Estimates for ideal, clean interfaces

Formula  Theory  Remark  Separation work [J/m^2]
P4/nmm TaMoN(001) on P4/mmm NbRu(111)  surrogate r2SCAN+rVV10  -  2.8
Pmmn Cu3Sn(100) on Pm-3m TmAu(110)  surrogate r2SCAN+rVV10  -  2.4
LaRh (001) [Cmcm] with an Au (111) [Fm-3m] overlayer  surrogate r2SCAN+rVV10  -  2.6
CaZn2P2 (0001) [P-3m1] with a TaSi2 (0001) [P6422] overlayer  surrogate r2SCAN+rVV10  this method failed a lab check: work of separation  1.7